* hexagonal Hf3Rh2MgIn3 (space group P-62m): ML-DFT (r2SCAN) Fermi-surface rms average of vF 5.0 ×10⁵ m/s
* CaPdAl3 (space group I4mm): ML-DFT (r2SCAN) Fermi-surface rms average of vF 8 ×10⁵ m/s
* rhombohedral Cu3Sc8SnTe16 (space group R3m): ML-DFT (r2SCAN) Fermi-surface rms average of vF 3.5 ×10⁵ m/s
* Sc2Pt5Ge (space group Cmcm): ML-DFT (r2SCAN) Fermi-surface rms average of vF 4.2 ×10⁵ m/s
* hexagonal ScZnPt4PbAu (space group P63mc): ML-DFT (r2SCAN) Fermi-surface rms average of vF 5.6 ×10⁵ m/s
* VMo5Sn2 (space group P-4m2): ML-DFT (r2SCAN) Fermi-surface rms average of vF 4.3 ×10⁵ m/s
* monoclinic Sr4Zn6Sn4Ir3Au2 (space group Pm): ML-DFT (r2SCAN) Fermi-surface rms average of vF 4.8 ×10⁵ m/s
* tetragonal ScMgGaPd2 (space group I-4m2): ML-DFT (r2SCAN) Fermi-surface rms average of vF 6.1 ×10⁵ m/s
* YbGa4Si4Sb (space group R-3m): ML-DFT (r2SCAN) Fermi-surface rms average of vF 4.3 ×10⁵ m/s
* monoclinic Ti4Ta2Mg (space group C2/m): ML-DFT (r2SCAN) Fermi-surface rms average of vF 2.3 ×10⁵ m/s
* tetragonal Fe2CoNi (space group P4/mmm): ML-DFT (r2SCAN) Fermi-surface rms average of vF 5.4 ×10⁵ m/s
* monoclinic La7BIr4 (space group C2/m): ML-DFT (r2SCAN) Fermi-surface rms average of vF 2.9 ×10⁵ m/s
* orthorhombic Rb2BiTe (space group Cmcm): ML-r2SCAN+rVV10 Fermi-surface rms average of vF 6.5 ×10⁵ m/s
* tetragonal Sc4Pt3 (space group I4/mmm): ML-DFT (r2SCAN) Fermi-surface rms average of vF 5.0 ×10⁵ m/s
* Ti6CuP4 (space group Cmcm): ML-DFT (r2SCAN) Fermi-surface rms average of vF 2.4 ×10⁵ m/s
* cubic ZnHfNi2 (space group Fm-3m): ML-DFT (r2SCAN) Fermi-surface rms average of vF 5.1 ×10⁵ m/s